These calculated values have been blurred a little, so none is exact

MgO (magnesium monoxide), V$_{Mg}$-mediated In$_{Mg}$ diffusion, 1- charge state / approximate r²SCAN / migration barrier for 3D diffusion 1.92 eV
monoclinic ZrO$_{2}$ (zirconium(IV) oxide) (space group P2$_{1}$/c), V$_{Zr}$-mediated Ta$_{Zr}$ diffusion, monoclinic, 3- charge state / approximate r²SCAN / E$_{m}$ along [0 0 1] 3.06 eV